Within ML-r2SCAN, Ac(SeO4)F [No. 12] is found to have a mean electron mass of 0.81 electron masses.
Within ML-r2SCAN+rVV10, Al4SiSe4 [No. 9] is found to have a mean electron mass of 0.55 electron masses.
Rb2KMnF6 [No. 139] was studied in ML-r2SCAN+U, where its mean electron mass equals 6.1 electron masses.
Ba2ScHO3 [P4/nmm] was studied in ML-r2SCAN, where its mean electron mass equals 1.14 electron masses.
Within ML-r2SCAN+rVV10, Cs6K4ScBr13 [C2/c] is found to have a mean electron mass of 19.7 electron masses.
Within ML-r2SCAN+rVV10, (N2H6)Cl2·2H2O [No. 14] is found to have a mean electron mass of 0.55 electron masses.
Within ML-r2SCAN, europium(III) perchlorate [No. 176] is found to have a mean electron mass of 16.1 electron masses.
CsTl2AlF6 [No. 166] was studied in ML-r2SCAN, where its mean electron mass equals 0.66 electron masses.